Neural-network predictions for known or invented materials (not calculations)

ML-r2SCAN meta-GGA run on a-SiO2-La2O3-Sc2O3-MgO (22.3 mol% La2O3, 7.6 mol% MgO and 5.1 mol% Sc2O3, balance SiO2) (remark: a learned potential made the glass) finished: E_form = -3.31 eV per atom
an ML model of a dielectric-dependent hybrid with spin–orbit coupling run on junction between BaZr0.5Ti0.5O3 and La0.5Bi0.5GaO3, coherently strained to (001)-oriented KTaO3 (remark: this method failed a lab check) finished: conduction band discontinuity ΔEc (positive if higher in La0.5Bi0.5GaO3) = 0.67 eV